Estimates for ideal, clean interfaces

Ag (111) covered by Ti3AlC2 (0001) | estimated r²SCAN+rVV10 | separation work: 3.3 J/m^2